{"formula": "Cs3ReO5", "sg": "No. 4", "xc": "ML-r2SCANh", "remark": "without LO-TO splitting", "maximum zone-center phonon frequency (no LO-TO splitting) [1/cm]": 908}
{"formula": "MnCo2S4", "sg": "No. 12", "xc": "ML-r2SCAN meta-GGA", "remark": "without LO-TO splitting", "maximum zone-center phonon frequency (no LO-TO splitting) [1/cm]": 371}
{"formula": "KAgHgI4", "sg": "I-4", "xc": "ML-r2SCAN+U+rVV10", "remark": "without LO-TO splitting", "maximum zone-center phonon frequency (no LO-TO splitting) [1/cm]": 152}
{"formula": "Mg5Te3Se2", "sg": "No. 119", "xc": "ML-r2SCAN meta-GGA", "remark": "without LO-TO splitting", "maximum zone-center phonon frequency (no LO-TO splitting) [1/cm]": 309}
{"formula": "Li2BaMg(AsO4)2", "sg": "P-3", "xc": "ML-r2SCAN meta-GGA", "remark": "without LO-TO splitting", "maximum zone-center phonon frequency (no LO-TO splitting) [1/cm]": 903}
{"formula": "LaAsO4", "sg": "C2/c", "xc": "ML-r2SCANh", "remark": "without LO-TO splitting", "maximum zone-center phonon frequency (no LO-TO splitting) [1/cm]": 857}
{"formula": "trirutile Ta2VO6", "xc": "ML-r2SCAN meta-GGA", "remark": "without LO-TO splitting", "maximum zone-center phonon frequency (no LO-TO splitting) [1/cm]": 832}
{"formula": "NbCu3", "sg": "P4/nmm", "xc": "ML-r2SCAN meta-GGA", "remark": "without LO-TO splitting", "maximum zone-center phonon frequency (no LO-TO splitting) [1/cm]": 268}